Surrogate-model predictions

[ML-estimated r2SCAN+rVV10] TiSi2(001) (Fddd) on top of In4Se3(010) (remark: this method failed a lab check: work of separation): work of separation per unit area = 0.67 J/m2
[ML-estimated r2SCAN+rVV10] Sn(110) on top of La4O4Se3(100) (remark: this method failed a lab check: work of separation): work of separation per unit area = 0.59 J/m2
[ML-estimated r2SCAN+rVV10] Fm-3m Cu(111) on I4/mcm TiSb2(101): work of separation per unit area = 2.15 J/m2
[ML-estimated r2SCAN+rVV10] Cmcm ZrSi2(021) on Cmcm HfGe2(021): work of separation per unit area = 3.03 J/m2
[ML-estimated r2SCAN+rVV10] HfB12(110) on top of Au(111): work of separation per unit area = 2.73 J/m2
[ML-estimated r2SCAN+rVV10] Fe4N(100) on top of CuPN2(110) (remark: this method failed a lab check: work of separation): work of separation per unit area = 3.28 J/m2
[ML-estimated r2SCAN+rVV10] InS(100) on top of RaF2(111): work of separation per unit area = 0.89 J/m2
[ML-estimated r2SCAN+rVV10] cubic GaN(110) on top of MgSb2O6(100): work of separation per unit area = 3.47 J/m2